PdGa2O5 (No. 2), (10-1) surface; ML-r²SCAN; ionization potential (IP) 6.70 eV
Li3Mg5PbSb3 (R3m), (10-17) surface; ML-r²SCAN+rVV10; ionization potential (IP) 3.83 eV
VLaO4 (No. 62), (011) surface; ML-r²SCAN; ionization potential (IP) 6.39 eV
LaSbCl8 (No. 166), (10-14) surface; ML-r²SCAN+rVV10; ionization potential (IP) 7.98 eV
TiCd3Si3Cl12 (No. 12), (001) surface; ML-r²SCAN+U+rVV10; ionization potential (IP) 5.40 eV
C6H10NO5P (No. 2), (010) surface; ML-r²SCAN+rVV10; ionization potential (IP) 6.29 eV
ordered Sn0.5Ge0.5Se (No. 11), (100) surface; ML-r²SCAN+rVV10; ionization potential (IP) 4.73 eV
BaLaNbO5 (No. 33), (110) surface; ML-r²SCAN+U; ionization potential (IP) 5.02 eV
C26H34Cl2N6O4 (P-1), (02-1) surface; ML-r²SCAN+rVV10; ionization potential (IP) 5.50 eV
BaVBi2S5 (No. 2), (001) surface; ML-r²SCAN+rVV10; ionization potential (IP) 3.73 eV
Li4Ba2SrP4 (No. 71), (013) surface; ML-r²SCAN; ionization potential (IP) 2.80 eV
Rb2Sn2Te3 (No. 199), (100) surface; ML-r²SCAN+rVV10; ionization potential (IP) 4.05 eV